Estimated by a model fitted to DFT

Q: What does surrogate HSE06 give for Co migration by the interstitial mechanism in SiC (P63mc) (4H, charge +1)?
A: The diffusion barrier is 2.26 eV.

Task: estimate the ML-estimated HSE06 result for Te atom at an interstitial site, q = 0 in orthorhombic Si2N2O.
Answer: migration barrier 0.81 eV

Task: estimate the ML-predicted HSE06 result for B hopping via vacancies in HfO2 (P21/c) (monoclinic, on Hf's site, paired with a vacancy of Hf, charge -5).
Answer: kinetic barrier to long-range diffusion 2.22 eV

Q: What does ML-predicted r2SCAN give for Zr substituting Ga and migrating via a Ga vacancy [-2] in zinc-blende GaP?
A: The diffusion barrier is 2.16 eV.

Task: estimate the ML-predicted r2SCAN result for the S_F–V_F complex, q = 0 in orthorhombic YF3.
Answer: long-range migration barrier 1.2 eV

Task: estimate the ML-predicted r2SCAN result for interstitially diffusing Br, q = -1 in rhombohedral LaAlO3.
Answer: hopping barrier for long-range diffusion 1.2 eV

Task: estimate the estimated HSE06 result for mobile interstitial Ge, q = +2 in TiO2 (P42/mnm) (rutile).
Answer: long-range migration barrier 0.86 eV

Task: estimate the ML-predicted r2SCAN result for Ta interstitial carrying total charge 0 in WSe2 (P63/mmc) (bulk 2H).
Answer: long-range migration barrier 1.79 eV